# Surrogate-model predictions for possibly hypothetical materials (not first-principles results)

ML-r²SCAN+rVV10 gives a tetragonal SrS₂(100)/tetragonal SnO₂(100) stack, fit 2 (remark: this method failed a lab check) a work of separation (WoS) of 1.11 J/m2.

ML-r²SCAN+rVV10 with HSE06 band edges gives orthorhombic Bi₂S₃(100) with a cubic KZnF₃(110) overlayer a hole barrier from the film into the substrate of -2.53 eV.

ML-r²SCAN+rVV10 predicts that Hf3ZrN2 (space group P63/mmc) has an estimated band-gap energy of 0.00 eV.

ML-DFT-r2SCAN gives mullite-type Bi₂Fe₂Al₂O₉ (remark: without LO-TO splitting) a highest-frequency Γ mode without LO–TO splitting of 867 cm-1.

ML-r²SCAN+rVV10 with HSE06 band edges predicts that a NbS₂ contact to monolayer MoTe₂ (remark: this method failed a lab check) has an n-SBH of 1.41 eV.

an ML model of a dielectric-dependent hybrid + spin-orbit coupling gives the junction between β-Al₀.₇₅In₀.₂₅GaO₃ and β-Al₀.₇₅Ga₁.₂₅O₃, pseudomorphic on β-Al₀.₇₅Ga₁.₂₅O₃(010) (remark: this method failed a lab check) a hole barrier from the first layer into the second layer of 0.03 eV.

ML-r²SCAN+rVV10 gives the (010) surface plane of Ba₃LaRu₂O₉ (space group C2/c, no. 15) an ionization energy of 2.52 eV.

ML-r²SCAN+rVV10 with HSE06 band edges gives a film of bcc Na(110) on monoclinic Ba₂ZnO₃(001) (remark: this method failed a lab check) an n-SBH of 0.73 eV.

ML-DFT-r2SCAN predicts that the (211) surface plane of Ni₆Pt₁₇Rh₅ (space group P4/mmm, no. 123) has an electron work function of 5.20 eV.

ML-DFT-r2SCAN predicts that CsBO2 (space group R-3c) (at 300 K) has a kL (no isotope scattering) of 0.66 W/mK.

ML-DFT-r2SCAN predicts that amorphous SiO₂/HfO₂ with a mixed-oxide dipole layer (75% Lu, 25% Bi) (remark: a learned potential made the glass; this method failed a lab check; the HfO2 is largely crystalline) has a shift in threshold voltage of -0.414 V.

ML-DFT-r2SCAN predicts that a pair of Al_In and In_Al antisite defects in ScAlInN₃ (space group I4₁/a, no. 88) (charge: 0) has a formation energy of a close antisite pair of -0.04 eV.

ML-r²SCAN+rVV10 with HSE06 band edges gives a N-for-Se substitution (NSe) in kesterite Ag₂ZnSiSe₄ (remark: further charges may be stable) an E(0/1-) - E_VBM of 0.18 eV.

ML-DFT-r2SCAN predicts that the Ag host with Mg solute at T = 900 K has a grain boundary segregation free energy of -0.13 eV.

ML-DFT-r2SCAN gives Se₆O (space group C2/c, no. 15) a bulk modulus K of 14.3 GPa.

ML-r²SCAN+rVV10 predicts that Si₁₂H₁₀N₂NiO₄ (space group C2/c, no. 15) has an electron effective mass of 2.9 m_e.

ML-DFT-HSE06 predicts that the (110) surface plane of Zn(BF₄)₂ (space group C2/m, no. 12) (from the bulk band edges) has an ionization energy of 11.96 eV.

ML-r²SCAN+rVV10 with HSE06 band edges gives a film of cubic Co₂MnSi(111) on pyroxene-type BiGaO₃(001) (remark: this method failed a lab check) an n-SBH of 0.71 eV.

ML-r²SCAN+rVV10 with HSE06 band edges gives a Ge-on-In antisite defect (GeIn) in AgInGeSe₄ (space group I4̄, no. 82) (at the allowed chemical potentials that minimize its formation energy) (remark: further charges may be stable) a defect formation energy at mid-gap of 0.39 eV.

ML-r²SCAN with HSE06's shift gives a-Ta₂₁.₄La₆.₉Ga₃.₁O₆₈.₆ (remark: a learned potential made the glass; this method failed a lab check) an estimated optical band gap (Tauc) of 4.85 eV.

ML-DFT-HSE06 predicts that the (11-20) surface of CdSe (space group R3m) (from the bulk band edges) has an ionization energy of 6.29 eV.

ML-DFT-r2SCAN gives a Rh₃Sn electrode on Al₂O₃ (remark: a learned potential made the glass; this method failed a lab check) an effective work function of the metal on the dielectric of 4.61 eV.

ML-r²SCAN+rVV10 predicts that amorphous Te24S76 (remark: a learned potential made the glass) has a Young's modulus of elasticity of 12.8 GPa.

an ML model of a dielectric-dependent hybrid + spin-orbit coupling predicts that the junction between β-Ga₂O₃ and β-AlIn₀.₂₅Ga₀.₇₅O₃, pseudomorphic on β-Al₀.₂₅Ga₁.₇₅O₃(010) (remark: this method failed a lab check) has an electron barrier from the first layer into the second layer of 0.61 eV.